## amorphous Si57C13H30 at 2.222 g/cm³
ML-DFT (r2SCAN) results
remark: a learned potential made the glass
zero-frequency dielectric constant: 13.4